Machine-learning estimates, not calculations

A pair made of Hf-site Cu and Hf-site Zr (CuHf–ZrHf) in monoclinic HfO2 was studied in surrogate hybrid DFT (HSE06), where its association energy (Cu(Hf)′′′ + Zr(Hf)× → (Cu(Hf)-Zr(Hf))′′′, > 0 is attractive) equals 0.15 eV.

A pair made of Si-site Au and C-site P (AuSi–PC) in 4H-CSi was studied in estimated hybrid DFT (HSE06), where its association energy (Au(Si)′′ + P(C)• → (Au(Si)-P(C))′, > 0 is attractive) equals 1.65 eV.

Within ML-estimated hybrid DFT (HSE06), a pair made of Al-site Mn and a missing Al atom (MnAl–VAl) in aluminum nitride AlN is found to have an association energy (Fermi level at the valence band maximum, > 0 is attractive) of -0.33 eV.

Within ML-predicted hybrid DFT (HSE06), a pair made of N-site I and Ga-site In (IN–InGa) in gallium nitride GaN is found to have an association energy (I(N)•• + In(Ga)× → (I(N)-In(Ga))••, > 0 is attractive) of -0.07 eV.

Within ML-hybrid DFT (HSE06), a pair made of La-site Mg and Al-site Ta (MgLa–TaAl) in rhombohedral AlLaO3 in R-3c is found to have an association energy (Mg(La)• + Ta(Al)•• → (Mg(La)-Ta(Al))•••, > 0 is attractive) of 0.15 eV.

A pair made of N-site P and B-site Si (PN–SiB) in h-BN in P63/mmc was studied in ML-estimated hybrid DFT (HSE06), where its association energy (neutral pair from neutral constituents, > 0 is attractive) equals 0.5 eV.

Within ML-estimated hybrid DFT (HSE06), Cu on Ga's site next to Mg on Ga's site in β-Ga2O3 in C2/m is found to have an association energy (Fermi level at the host's own trapped hole's level, > 0 is attractive) of 0.36 eV.

A pair made of O-site C and Al-site Ta (CO–TaAl) in α-Al2O3 was studied in ML-predicted hybrid DFT (HSE06), where its association energy (C(O)′ + Ta(Al)•• → (C(O)-Ta(Al))•, > 0 is attractive) equals 2.26 eV.

Within ML-hybrid DFT (HSE06), a pair made of S-site Cl and Li in an interstitial position (Cl(S)–Li(i)) in zinc-blende SZn in F-43m is found to have an association energy (Cl(S)• + Li(i)• → (Cl(S)-Li(i))••, > 0 is attractive) of -0.4 eV.

Within estimated hybrid DFT (HSE06), a pair made of Zr-site Al and Fe in an interstitial position (Al(Zr)–Fe(i)) in O4SiZr in I41/amd is found to have an association energy (Al(Zr)′ + Fe(i)•• → (Al(Zr)-Fe(i))•, > 0 is attractive) of 1.81 eV.

A pair made of P-site F and P-site O (FP–OP) in gallium phosphide GaP was studied in surrogate hybrid DFT (HSE06), where its association energy (neutral pair from neutral constituents, > 0 is attractive) equals 0.94 eV.

Within surrogate hybrid DFT (HSE06), a pair made of As-site Te and C in an interstitial position (Te(As)–C(i)) in zinc-blende AsB is found to have an association energy (neutral pair from neutral constituents, > 0 is attractive) of 0.21 eV.

Within ML-estimated hybrid DFT (HSE06), a pair made of Si-site Ca and a N interstitial (Ca(Si)–N(i)) in beta-N4Si3 is found to have an association energy (Ca(Si)• + N(i)•• → (Ca(Si)-N(i))•••, > 0 is attractive) of 2.29 eV.

A pair made of Zr-site Sr and Zr-site W (SrZr–WZr) in m-O2Zr was studied in ML-hybrid DFT (HSE06), where its association energy (Fermi level at the conduction band minimum, > 0 is attractive) equals -0.23 eV.

A pair made of Cr in an interstitial position and F in an interstitial position (Cr(i)–F(i)) in gallium arsenide GaAs was studied in estimated hybrid DFT (HSE06), where its association energy (Fermi level in the middle of the gap, > 0 is attractive) equals 0.65 eV.

A pair made of a substitutional Br atom and a substitutional La atom (BrGe–LaGe) in Ge was studied in ML-hybrid DFT (HSE06), where its association energy (Br(Ge)••• + La(Ge)′ → (Br(Ge)-La(Ge))••, > 0 is attractive) equals 1.81 eV.